Estimated by a model fitted to DFT

Task: estimate the ML-predicted DFT-HSE06 result for antisite silicon on the carbon sublattice neighboring a copper interstitial defect in 4H-SiC.
Answer: pair binding energy for neutral pair from neutral constituents (energy released on pairing) 0.53 eV

Q: What does ML-predicted DFT-HSE06 give for a copper-on-zirconium substitution neighboring a germanium-on-zirconium substitution in m-ZrO<sub>2</sub>?
A: The pair binding energy for Fermi level at the host's own trapped hole's level (energy released on pairing) is 0.39 eV.